Q: What does ML-r2SCAN give for VN on AlGaAs2(001)?
A: The interface energy E_int is 0.76 J m⁻².

Task: estimate the ML-r2SCAN result for the Si(100)–VPd2 interface, with B segregated at the interface.
Answer: interface energy E_int -0.35 J m⁻²

Q: What does ML-r2SCAN give for YGa on BeTe(110)?
A: The interface energy E_int is -0.77 J m⁻².

Task: estimate the ML-r2SCAN result for ScAu on CdTe(110).
Answer: interface energy E_int -0.05 J m⁻²

Q: What does ML-r2SCAN give for the CdSe(10-10)–Hf3Si2 interface?
A: The interface energy E_int is 0.17 J m⁻².

Task: estimate the ML-r2SCAN result for the Ge(111)–AuGa interface.
Answer: interface energy E_int 0.57 J m⁻²

Task: estimate the ML-r2SCAN result for Hf2Ga3 on Ge(110).
Answer: interface energy E_int 0.79 J m⁻²

Task: estimate the ML-r2SCAN result for the Ga2AsP(110)–AuZn interface.
Answer: interface energy E_int 0.75 J m⁻²

Task: estimate the ML-r2SCAN result for the BP(001)–Zr5Ge3 interface.
Answer: interface energy E_int 0.95 J m⁻²

Q: What does ML-r2SCAN give for TiAl3 on AlGaSb2(001)?
A: The interface energy E_int is 1.14 J m⁻².

Q: What does ML-r2SCAN give for the In2AsP(110)–V2Ga5 interface?
A: The interface energy E_int is 1.04 J m⁻².

Q: What does ML-r2SCAN give for the GaP(110)–Ti2Ga3 interface?
A: The interface energy E_int is 0.76 J m⁻².

Q: What does ML-r2SCAN give for the GaN(10-10)–NbPtSi interface?
A: The interface energy E_int is 1.79 J m⁻².

Q: What does ML-r2SCAN give for the AlP(001)–MoIr interface?
A: The interface energy E_int is 1.16 J m⁻².

Task: estimate the ML-r2SCAN result for the β-Ga2O3(100)–Pd2Ge interface.
Answer: interface energy E_int 1.81 J m⁻²

Task: estimate the ML-r2SCAN result for ScRu on InP(110).
Answer: interface energy E_int -0.89 J m⁻²

Q: What does ML-r2SCAN give for the InP(110)–MgLa interface?
A: The interface energy E_int is -2.31 J m⁻².

Task: estimate the ML-r2SCAN result for Au3Cu on BeTe(110).
Answer: interface energy E_int 0.83 J m⁻²

Task: estimate the ML-r2SCAN result for the 4H-SiC(000-1)–Na interface.
Answer: interface energy E_int 1.95 J m⁻²

Task: estimate the ML-r2SCAN result for RhBi on diamond(110).
Answer: interface energy E_int 4.38 J m⁻²

Task: estimate the ML-r2SCAN result for the InGaP2(001)–BePd interface.
Answer: interface energy E_int 0.79 J m⁻²

Q: What does ML-r2SCAN give for the Si(110)–ZrB12 interface, with Pd segregated at the interface?
A: The interface energy E_int is 0.83 J m⁻².

Q: What does ML-r2SCAN give for the Ge(110)–α-FeSi2 interface?
A: The interface energy E_int is 1.57 J m⁻².

Q: What does ML-r2SCAN give for the Ga2AsP(110)–ScRh interface?
A: The interface energy E_int is 0.43 J m⁻².